# Properties predicted by machine learning for known or invented materials

crystal, symmetry, system, functional, remark, result
Pd2NiHf, "P6_3/mmc, #194", (10-10) slab, ML-r2SCAN meta-GGA, -, fluorine adsorption energy calculated with the r²SCAN functional -2.1 eV
I-4 boron arsenate (100) on a C2/c lanthanum niobate (22-1) substrate, -, -, ML-r2SCAN+rVV10, this method failed a lab check, ideal work of separation 1.3 J/m2
"amorphous SiO2/HfO2 with a mixed-oxide dipole layer (50% Dy, 50% Ca)", -, -, ML-r2SCAN meta-GGA, a learned potential made the glass; this method failed a lab check; the HfO2 is largely crystalline, Vth shift -0.67 V
Ag2CuLu3Ca3Te9, "P2_1, #4", -, ML-r2SCAN meta-GGA, -, E_f -1.3 eV per atom
AlInP2, "P-4m2, #115", zinc incorporated on the aluminum sublattice, "an ML model of the study of a defect (r2SCAN, against HSE06's band edges)", further charges may be stable, ΔHf of the defect at EF = E_VBM + Eg/2 in its most favorable growth limit 0.0 eV
"amorphous zirconium-bismuth-copper-boron (43 at.% Zr, 20 at.% Bi, 9 at.% Cu and 28 at.% B)", -, -, ML-r2SCAN meta-GGA, a learned potential made the glass, volumetric mass density 7.7 g/cm^3
VAgP2Se6 homobilayer, -, -, ML-r2SCAN+rVV10, this method failed a lab check, W_sep 0.26 J/m2
Y2MgSnO6, R3, -, ML-r2SCAN meta-GGA, -, conduction-band effective mass 0.5 m_0
UAs2 (uranium diarsenide), "P4/nmm, #129", (100) slab, ML-RPBE, -, Ead of O using RPBE -1.1 eV
AlPd8Ca3, "R3m, #160", (11-20) slab, ML-r2SCAN meta-GGA, -, electron work function 3.8 eV
Bi7Pt2Ba3, "P2/m, #10", (21-2) slab, ML-r2SCAN+rVV10, -, E_surf 0.6 J/m2
Ir3Ge7, "Pmm2, #25", -, ML-HSE06 hybrid DFT, -, estimated energy gap 0.0 eV
CsPrBeTe3, Cmcm, (010) surface, ML-r2SCAN+rVV10, 4f levels left out, E_vac − E_VBM 3.0 eV
Os5Tl4Rb6Br10Cl20, "C2/c, #15", -, ML-r2SCAN+rVV10, -, valence-band hole effective mass 9 m_0
"amorphous gallium-silicon-arsenic-selenium-sulfur (17 at.% Ga, 12 at.% Si, 28 at.% As, 32 at.% Se and 11 at.% S)", -, -, ML-r2SCAN+D3, a learned potential made the glass, energy of formation -0.3 eV per atom
BiAuS2, P3121, -, ML-HSE06+D3, -, estimated energy gap 1.6 eV
β-AlGa0.75In0.25O3/β-Al0.25In0.25Ga1.5O3 heterostructure on β-Al0.5Ga1.5O3(−201), -, -, an ML model of a dielectric-dependent hybrid + spin-orbit coupling, this method failed a lab check, valence band offset (β-AlIn0.25Ga0.75O3 relative to β-Al0.25In0.25Ga1.5O3) -0.2 eV
RhAs on InAs(110), -, -, ML-r2SCAN with HSE06 band edges, this method failed a lab check, Schottky barrier Φn -0.4 eV
"amorphous SiO2/HfO2 with a mixed-oxide dipole layer (75% Sm, 25% Nb)", -, -, ML-r2SCAN meta-GGA, a learned potential made the glass; this method failed a lab check; the HfO2 is largely crystalline, Vth shift -0.36 V
zirconium silicon sulfide–ML zirconium disulfide interface, -, -, ML-r2SCAN+rVV10 with HSE06 band edges, this method failed a lab check, Schottky barrier Φn 0.3 eV
ScZn2KO4, "Pbcn, #60", -, ML-HSE06 hybrid DFT, -, estimated energy gap 4.1 eV
TaHg16Ti14GdO48, "R3, #146", -, ML-r2SCAN+U+rVV10, -, E_f -2.2 eV per atom
MgB4, Pnma, -, ML-r2SCAN meta-GGA, -, electronic contribution to the dielectric constant from r2SCAN 11
Ca6Ge2NCl, "Fm-3m, #225", -, ML-HSE06 hybrid DFT, -, high-frequency relative permittivity 12